Surrogate-model predictions

* zinc-blende SiC, nearest-neighbor pair of manganese on the carbon site and carbon in place of one silicon atom: ML-estimated HSE06 binding energy (attraction positive) for C_Si(0) + Mn_C(+1) → C_Si–Mn_C(+1) 2.23 eV
* wurtzite AlN (P63mc), Fe_Al-V_Al pair: ML-estimated HSE06 binding energy (positive if they attract) (Fe_Al(0) + v_Al(0) → Fe_Al–v_Al(0)) 0.27 eV